{"formula": "Hf3TaSe8", "sg": "R-3m, rhombohedral", "xc": "ML-r²SCAN+rVV10", "remark": "probably metallic, and in good metals electrons carry most of the heat", "minimum lattice contribution to the thermal conductivity [W m⁻¹ K⁻¹]": 0.402}